Surrogate-model predictions:

compound; space group; method; static k value
SrGa₂S₂; No. 141; ML-DFT-r2SCAN; 14.1
FeIn2GaO6; R3; ML-DFT-HSE06; 15.5
Tb2Be2GeO7; P-421m; ML-DFT-r2SCAN; 11.5
Ba₃Nb₂Zn₂NiGeO₁₂; No. 2; ML-r2SCAN+U and HSE06; 23.3
InGeSiAs; No. 26; ML-r2SCAN+rVV10; 14.7
Ga₂MoSiTe₆; No. 2; ML-r2SCAN+U and HSE06; 12.5
FrLiZnS₂; No. 119; ML-r2SCAN and HSE06; 9.0
Ba₇Y₆Ti₃W₂O₂₈; No. 2; ML-r2SCAN0; 34.8
Cd₄SiSe₆; No. 166; ML-r2SCAN and r2SCAN+rVV10; 19.5
MgBe₇Zn₁₆Cd₈P₃₂; No. 4; ML-r2SCAN and r2SCAN+rVV10; 14.6
Cu₂MnF₈; No. 42; ML-r2SCAN+U and HSE06; 6.22
Rb₂Ac₂Sc₂Si₃O₁₃; No. 161; ML-DFT-r2SCAN; 15.5
strontium magnesium molybdate (Sr₂MgMoO₆); No. 148; ML-DFT-r2SCAN; 25.3
Li2HgSiSeS3; Cm; ML-r2SCANh; 10.2
Sr₃MgGeN₄; No. 52; ML-DFT-r2SCAN; 16.3
Bi4P2O11; Cm; ML-DFT-r2SCAN; 37.0
Ac₂CoSi₂AuS₉; No. 11; ML-r2SCANh; 11.9
CsLiS; No. 129; ML-DFT-r2SCAN; 9.2
Sn₃(AsO₄)F₃; No. 146; ML-DFT-r2SCAN; 14.0
Fr3AlF6; R3; ML-DFT-r2SCAN; 8.3
Cs2V2Cu6Te7Se6; P21/c; ML-DFT-r2SCAN; 12.6
Ag₂HgSe₂; No. 12; ML-DFT-r2SCAN; 13.1
La2Ge3S7; P21/m; ML-DFT-r2SCAN; 19.8
CsSr2GeO4F; I4/mcm; ML-DFT-r2SCAN; 10.5
K₂Nb(O₂)F₅; No. 63; ML-DFT-r2SCAN; 6.6
RaGaGeH; P3m1; ML-DFT-r2SCAN; 21.1
Ag₂InBSe₄; No. 82; ML-r2SCAN and PBEsol+U; 11.9
GeTe3O8; Ia-3; ML-DFT-r2SCAN; 17.5
NaRhGeO₄; No. 91; ML-DFT-r2SCAN; 8.6
holmium orthovanadate (HoVO₄); No. 125; ML-r2SCANh; 13.8
YSeF; P63/mmc; ML-DFT-r2SCAN; 14.4
Mn₃P₂O₈; No. 88; ML-r2SCAN+U and HSE06; 14.2